Neural-network predictions for materials that may not exist (not first-principles results):

ML-DFT-HSE06 run on cubic VTiF₆ [Fm3̄m, #225], (211) slab, from the bulk band edges finished: VBM depth below vacuum = 5.72 eV
ML-DFT-HSE06 run on MnInCrS4 [Imma], (011) surface, from the bulk band edges finished: VBM depth below vacuum = 5.75 eV
ML-HSE06 + SOC run on GaAs0.125Sb0.875/In0.625Al0.125Ga0.25As on GaAs(001) (remark: this method failed a lab check) finished: valence band offset Ev(GaAs₀.₁₂₅Sb₀.₈₇₅) − Ev(In₀.₆₂₅Al₀.₁₂₅Ga₀.₂₅As) = 0.88 eV
ML-r2SCAN+rVV10 with HSE06 band edges run on tetragonal Mo₅Si₃ (110) contact to cubic GaAs (100) (remark: this method failed a lab check) finished: φBn = 0.94 eV
ML-DFT-HSE06 run on Li6AcU2C6 [P-3] finished: estimated band gap = 0.00 eV
ML-DFT-r2SCAN run on monoclinic BiHoBa₂O₆ [P2₁/m, #11] finished: effective mass of electrons = 0.54 m0
ML-DFT-r2SCAN run on InAlP₂ (001) covered by TiCr₂ finished: interfacial energy σ = -0.07 J/m^2
ML-HSEsol run on tetragonal Sc₂Er₃GeTeS₆ [I4̄2d, #122] finished: electronic part of the relative permittivity (εel) = 9.3
ML-DFT-r2SCAN run on K4Sn2CO6 [P21/c] finished: effective mass of electrons = 0.98 m0
ML-r2SCAN+rVV10 with HSE06 band edges run on bcc W (111) contact to rock-salt MgO (100) (remark: this method failed a lab check) finished: φBn = 2.52 eV
ML-r2SCAN+rVV10 run on triclinic C₁₂H₃₂O₂₂Ca₂ [P1̄, #2] finished: incompressibility = 27.7 GPa
ML-DFT-r2SCAN run on La2PdSi [Amm2], (122) surface finished: vacuum work function = 3.00 eV